ML-r2SCAN predicts that tetragonal AlRu2As2 (I4/mmm) has an rms Fermi velocity ⟨v_F²⟩^(1/2) of 5.47 ×10⁵ m/s. ML-r2SCAN predicts that cubic MgNbRuRh (F-43m) has an rms Fermi velocity ⟨v_F²⟩^(1/2) of 4.25 ×10⁵ m/s.